Surrogate-model predictions

Pmmn TaNi3(010)/P-3m1 CaMg2Sb2(0001) junction
functional: ML-estimated r²SCAN+rVV10
remark: this method failed a lab check: work of separation
work of separation: 2.59 J/m²

P21/m NbSe3(001) on Pm-3m Ca3SnO(100)
functional: ML-estimated r²SCAN+rVV10
remark: this method failed a lab check: work of separation
work of separation: 1.32 J/m²

Im-3m Fe(110)/Pm-3m ErMg(111) junction
functional: ML-estimated r²SCAN+rVV10
work of separation: 3.05 J/m²

P21/c XeF3(11-1)/Fm-3m PbS(100) junction
functional: ML-estimated r²SCAN+rVV10
work of separation: 1.17 J/m²

Cr(110)/Si3N4(0001) (β-silicon nitride type)
functional: ML-estimated r²SCAN+rVV10
remark: this method failed its lab check
work of separation: 3.29 J/m²

P-6m2 MoP(0001)/Im-3m W(100) junction
functional: ML-estimated r²SCAN+rVV10
work of separation: 5.82 J/m²

I4/mmm ZrH2(101)/Cmcm CaPtO3(001) junction
functional: ML-estimated r²SCAN+rVV10
remark: this method failed a lab check: work of separation
work of separation: 2.82 J/m²

P21/m TaSe3(10-1)/P63/mmc CrSb(0001) junction
functional: ML-estimated r²SCAN+rVV10
work of separation: 1.16 J/m²

Pm-3m LaMg(100)/I4/mcm CoSn2(101) junction
functional: ML-estimated r²SCAN+rVV10
work of separation: 2.31 J/m²

Fd-3m La2Hf2O7(110)/Pnma LaGaO3(100) junction
functional: ML-estimated r²SCAN+rVV10
work of separation: 1.09 J/m²

I41/amd YSi2(103)/Fd-3m Ge(110) junction
functional: ML-estimated r²SCAN+rVV10
remark: this method failed a lab check: work of separation
work of separation: 1.54 J/m²

Pmc21 AlGaN2(100) [wurtzite (11-20)]/Fm-3m K2S(110) junction
functional: ML-estimated r²SCAN+rVV10
work of separation: 0.76 J/m²

I4/m Nb5Te4(110) on R-3m LiPb(01-12)
functional: ML-estimated r²SCAN+rVV10
work of separation: 0.59 J/m²

P213 RhSi(100)/I4/mmm Ca4P2O(001) junction
functional: ML-estimated r²SCAN+rVV10
remark: this method failed a lab check: work of separation
work of separation: 2.07 J/m²

Pmmn RuB2(001)/P212121 BaSiO3(001) junction
functional: ML-estimated r²SCAN+rVV10
remark: this method failed a lab check: work of separation
work of separation: 1.91 J/m²

Pm-3m ZrRh3(110)/P-4m2 InGaP2(112) [zincblende (110)] junction
functional: ML-estimated r²SCAN+rVV10
remark: this method failed a lab check: work of separation
work of separation: 3.62 J/m²

P213 FeSi(110)/Fm-3m CaTe(100) junction
functional: ML-estimated r²SCAN+rVV10
work of separation: 0.85 J/m²

P4/mbm Hf3Ge2(111)/Pm-3m ScPt(110) junction
functional: ML-estimated r²SCAN+rVV10
work of separation: 2.84 J/m²

Pm-3m ThTe(110) on P4/mmm MnPd(110)
functional: ML-estimated r²SCAN+rVV10
work of separation: 2.49 J/m²

Fm-3m Ir(110)/Pm-3m ScAl3(110) junction
functional: ML-estimated r²SCAN+rVV10
work of separation: 5.25 J/m²

P6/mmm YSi2(10-11)/Fm-3m Au(111) junction
functional: ML-estimated r²SCAN+rVV10
work of separation: 2.11 J/m²

Cmce Ga(100)/R-3m NaTmS2(0001) junction
functional: ML-estimated r²SCAN+rVV10
remark: this method failed a lab check: work of separation
work of separation: 0.6 J/m²

C2/m CoGe(001)/P21/c Co2Al9(001) junction
functional: ML-estimated r²SCAN+rVV10
work of separation: 3.67 J/m²

Cmcm TiSi2(021)/Pm-3m PdCu3(100) junction
functional: ML-estimated r²SCAN+rVV10
work of separation: 3.42 J/m²

Pm-3m HoMg(100)/F-43m GaP(100) junction
functional: ML-estimated r²SCAN+rVV10
remark: this method failed a lab check: work of separation
work of separation: 3.51 J/m²

La(111)/matlockite-structured LaOCl(001)
functional: ML-estimated r²SCAN+rVV10
remark: this method failed a lab check: a work of adhesion's change between two substrates
work of separation: 0.63 J/m²

I4/mmm In(001)/P63/mmc Hf3Al3C5(0001) junction
functional: ML-estimated r²SCAN+rVV10
work of separation: 1.87 J/m²

Pnma TiSi(001)/P-6m2 MoC(10-11) junction
functional: ML-estimated r²SCAN+rVV10
work of separation: 3.67 J/m²

P42/mnm CrO2(110) on P42/nmc HfO2(100)
functional: ML-estimated r²SCAN+rVV10
remark: this method failed a lab check: work of separation
work of separation: 1.48 J/m²

Cmcm ZrSi(001)/Fm-3m CoSi2(111) junction
functional: ML-estimated r²SCAN+rVV10
work of separation: 2.85 J/m²

Imma BaAg2(121)/Pnma SnSe(100) junction
functional: ML-estimated r²SCAN+rVV10
remark: this method failed a lab check: work of separation
work of separation: 0.9 J/m²

Cu3Au(111)/HfO2(101) (tetragonal zirconia type)
functional: ML-estimated r²SCAN+rVV10
remark: this method failed a lab check: a work of adhesion's change between two substrates
work of separation: 0.83 J/m²